Machine-learning estimates, not calculations

Q: What does estimated HSE06 give for a complex of a Fe-on-Al substitution and a Ni-on-Al substitution in AlN (remark: shallow levels aren't counted)?
A: The (−/0) defect level below the bottom of the conduction band is 4.05 eV.